Output of a DFT surrogate for materials that may not exist (not simulated directly).

P-1 Te3SeO8(001) on Cmc21 BaZnF4(010) by ML-r²SCAN+rVV10 with HSE06 band edges -> ΔE$_v$ (Te$_3$SeO$_8$ relative to BaZnF$_4$) 2.1 eV
Cs$_3$MnO$_3$ in P$\bar{1}$, #2 by ML-hybrid DFT (HSE06) -> estimated energy band gap 3.1 eV
amorphous Se$_{0.8}$Te$_{0.18}$As$_{0.02}$ by ML-r²SCAN+rVV10 (remark: a learned potential made the glass) -> formation energy relative to the pure elements 0.1 eV atom⁻¹
Li in the W matrix (T = 650 K) by ML-DFT (r2SCAN) -> grain boundary segregation free energy -0.8 eV
Y10Cr4C5 in I4/m by ML-DFT (r2SCAN) -> estimated energy band gap 0.0 eV
K$_3$Cr$_4$O$_{12}$(PO$_4$) in Cc, #9 by ML-DFT (r2SCAN) (remark: without LO-TO splitting) -> highest phonon wavenumber at q = 0 (without LO–TO splitting) 1161 cm⁻¹
Y$_2$CuGe in P$\bar{6}$m2, #187 by ML-DFT (r2SCAN) -> ħω_p 2.7 eV
Ir$_2$WO$_6$ in P321, #150 by ML-r²SCAN+U -> shear modulus 102 GPa